# Values estimated by a neural network for known or invented materials (not simulated directly)

ML-r2SCAN with HSE06 band edges predicts that Zn on Ca's site in BaCaO2 [Pnma] (in the growth that favours it most) (remark: further charges may be stable) has a formation energy (charge +2, Fermi level at VBM) of -0.02 eV. ML-r2SCAN+rVV10 with HSE06 band edges predicts that substitutional Mg on the Ca site (Mg_{Ca}) in strontium calcium phosphide (Sr2CaP2) [Ibam] (in the growth that favours it most) (remark: further charges may be stable) has a formation energy (charge +2, Fermi level at VBM) of 0.65 eV. ML-r2SCAN with HSE06 band edges predicts that Cr on Ti's site in TiO2 [C2/m] (in the growth that favours it most) (remark: further charges may be stable) has a formation energy (charge +2, Fermi level at VBM) of -2.68 eV. ML-r2SCAN+rVV10 with HSE06 band edges gives substitutional S on the Te site (S_{Te}) in mercury cadmium telluride (HgCdTe2) [Pna21] (in the growth that favours it most) (remark: further charges may be stable) a formation energy (charge +2, Fermi level at VBM) of 1.04 eV.